Estimates, from a fitted model

For each compound: ML-estimated electron effective mass [m₀]; ML-estimated total thermal conductivity [W/(m K)]; ML-estimated formation energy [eV/atom]
Pb0.98Eu0.02Te [Fm-3m] 0.057 1.9 -0.39
RbIr3S5 1.21 5.2 -0.61
TaGaLi4O6 2.08 2.4 -2.59
OsCs2Cl6 7.9 0.75 -1.49
CaSr2As2 0.454 1.9 -1.28
P2FeSe4 3.43 4.0 -0.23
Sn2SBr2 0.355 0.59 -0.69
Zn2Ge 0.140 21 -0.04
Cd1.45In0.55Al0.55Sn0.45O4 0.248 3.8 -1.97
Ga3Li3As4 0.160 4.6 -0.56
Tl2LuTmTe4 0.53 0.80 -1.10
CdSiSb2 0.053 4.7 -0.03
HgFe2Se4 1.09 2.0 -0.34